Estimates, from a fitted model

# ML-estimated band gap [eV]; ML-estimated Young modulus [GPa]
K3Tm2Ga3S9, 3.18 45.8
LiLaS2, 3.08 75
YbNa2ClC2O6, 3.62 69
Cu6PS5F, 2.13 69
CdGa2SiSe6, 2.60 53
RbEuPSe4, 1.93 25.3
Cu1.97Zn0.98Ge0.09Si0.8928Ti0.0372Se4, 1.98 74
Pb0.78Sr0.22S, 1.22 72
Sr2LaRuO6, 1.43 136
BaZn2N2, 1.42 133
Ta0.92Sb0.08NO, 2.23 287
Tl2Sn(BaSe3)2, 1.62 34.5
Cs3Sm(AsS4)2, 2.35 21.9
SnSe0.99I0.01, 0.90 45.8
CuC0.98O0.99N0.99Br0.02, 3.97 20.5
Ba1.8Cd0.2ZnS3, 3.12 66
Cs4HgSb2Br12 (space group C2/m), 2.35 20.0
Pd3AsS4Cl, 1.61 42.0
WS1.9O0.1, 2.07 103
K0.96Cs0.04I, 5.99 14.3
B1.95Ga0.05O3 (space group P2_1/c, monoclinic), 5.99 106
RbSn0.19Ge0.81F3 (space group R3m), 4.66 23.3
Rb0.6Cs0.4VCu2S4 (space group Ama2), 1.45 39.7
In0.4Ga0.91As0.09P0.6, 1.04 84